Learned estimates of DFT results for known or invented materials (not calculations):

crystal  space group  system  functional  result
YMgAl  Cmcm  (131) surface  ML-RPBE  adsorption energy of CH3 calculated with the RPBE functional 0.23 eV
MnV8Fe6Si3(10-12) slab  P3m1, No. 156  -  ML-RPBE  DFT-RPBE adsorption energy E_ads of N -1.97 eV
La2AgN4(0 1 0) slab  Ibam, No. 72  -  ML-RPBE  DFT-RPBE adsorption energy E_ads of C 3.27 eV
V4Ga3CuS12(1 1 2) slab  I41/a, No. 88  -  ML-RPBE  adsorption energy of CO calculated with the RPBE functional -0.64 eV
Y3Co6Si2(1 0 0) slab  Im-3m, No. 229  -  ML-RPBE  DFT-RPBE adsorption energy E_ads of H -0.85 eV
Zr3V2Si3  P63/mcm  (0001) surface  ML-RPBE  adsorption energy of OH calculated with the RPBE functional -2.17 eV
Lu3Al8Ga5FeCu3  Immm  (001) surface  an ML model of the study of adsorption in HSE06 (starting from r2SCAN's structures)  HSE06 ΔE_ads(S) -2.15 eV
Mg11Al7Pd6Pt2(1 1 1) slab  Pmm2, No. 25  -  ML-RPBE  adsorption energy of OH calculated with the RPBE functional -1.46 eV